Machine-learning estimates, not calculations

Crystal & Functional & Remark & W$_{sep}$ [J m⁻²] \\
\hline
hexagonal Ru(10$\bar{1}$0)/orthorhombic MgGeN$_{2}$(100) & estimated r2SCAN+rVV10 & this method failed a lab check: work of separation & 2.79 \\
rhombohedral NaYS$_{2}$(0001)/rhombohedral KNdTe$_{2}$(0001) & estimated r2SCAN+rVV10 & - & 0.83 \\
Pb(111) on Li2O(110) (antifluorite structure) & estimated r2SCAN+rVV10 & this method failed a lab check: a work of adhesion's change between two substrates & 0.51 \\
cubic Nb$_{3}$Sn(100)/cubic BaSe(100) & estimated r2SCAN+rVV10 & this method failed a lab check: work of separation & 1.02 \\
fcc Pb(110)/hexagonal Re(0001) & estimated r2SCAN+rVV10 & - & 2.13 \\
tetragonal Pd$_{4}$Se(110)/hexagonal V$_{2}$AlC(0001) & estimated r2SCAN+rVV10 & - & 5.09 \\
cubic CdTe(110)/cubic KZnF$_{3}$(110) & estimated r2SCAN+rVV10 & - & 0.32 \\
R-3m LiPb(11-20) on Fddd TiSi2(010) & estimated r2SCAN+rVV10 & - & 1.33 \\
rhombohedral Pd$_{20}$Te$_{7}$(01$\bar{1}$2)/B2 TbMg(100) & estimated r2SCAN+rVV10 & - & 3.38 \\
orthorhombic Ni$_{2}$Ge(101)/orthorhombic Li$_{2}$PdO$_{2}$(001) & estimated r2SCAN+rVV10 & this method failed a lab check: work of separation & 0.98 \\
orthorhombic Ir$_{2}$Si(001)/cubic Cs$_{2}$GeF$_{6}$(111) & estimated r2SCAN+rVV10 & this method failed a lab check: work of separation & 0.35 \\
AlN(10$\bar{1}$0) (wurtzite type) with a Li(110) overlayer & estimated r2SCAN+rVV10 & this method failed its lab check & 1.65 \\
chalcopyrite MgGeAs$_{2}$(110)/tetragonal Ga$_{2}$Te$_{5}$(101) & estimated r2SCAN+rVV10 & - & 0.89 \\
B$_{2}$O$_{3}$(01$\bar{1}$1) (trigonal boria type) with a Re(0001) overlayer & estimated r2SCAN+rVV10 & this method failed a lab check: a work of adhesion's change between two substrates & 0.59 \\
α2-Ti$_{3}$Al(10$\bar{1}$0)/hexagonal Pd$_{2}$Si(10$\bar{1}$0) & estimated r2SCAN+rVV10 & - & 3.88 \\
α-Ga(001)/X$_{1}$-La$_{2}$SiO$_{5}$(100) & estimated r2SCAN+rVV10 & this method failed a lab check: work of separation & 0.82 \\